Compound  Symmetry  System  Functional  Remark  Result
fcc gold  -  dilute S solute  ML-DFT (r2SCAN)  -  solution enthalpy referenced to the pure solute element 1.44 eV
gallium  R-3m  dilute Bi solute  ML-r2SCAN+rVV10  -  solution enthalpy referenced to the pure solute element 1.00 eV
AlAsP (P content 93.75%)/Al0.1875Ga0.8125As0.5625Sb0.4375 interface, pseudomorphic on GaAs(001)  -  -  ML-HSE06 + spin-orbit coupling  this method failed a lab check  conduction-band edge of Al0.1875Ga0.8125As0.5625Sb0.4375 above that of AlAs0.0625P0.9375 0.59 eV
SrAg2GeSe4  P-42m  -  ML-DFT (r2SCAN)  -  effective mass (holes) 0.44 m_0
ScAs/InGaAs2(110) Schottky contact  -  -  ML-r2SCAN with HSE06 band edges  this method failed a lab check  n-type SBH 0.01 eV
GaSi2Sb (112)  I-42d  from the bulk band edges  ML-hybrid DFT (HSE06)  -  ionization potential 4.90 eV
non-crystalline GeO2-Ga2O3-ZrO2 (molar ratio 61.6:16.3:22.1)  -  -  ML-r2SCAN+rVV10  a learned potential made the glass  formation energy relative to the pure elements -2.14 eV per atom
TiTaNbW  F-43m  -  ML-DFT (r2SCAN)  -  ΔEf 0.02 eV per atom
ScAu/Ge(111) Schottky contact  -  -  ML-DFT (r2SCAN)  -  interfacial energy per unit area (γ_int) 0.11 J/m²
La(001) on top of Zr-terminated CaZrO3(010)  -  -  ML-r2SCAN+rVV10 with HSE06 band edges  -  n-type SBH 0.85 eV
lanthanum orthoantimonate (111)  Cmmm  from the bulk band edges  ML-hybrid DFT (HSE06)  -  ionization potential 7.13 eV
non-crystalline SiO2-TiO2-MgO (molar ratio 62:34:4)  -  -  an ML model of a learned potential  -  mass density 2.66 g/cm³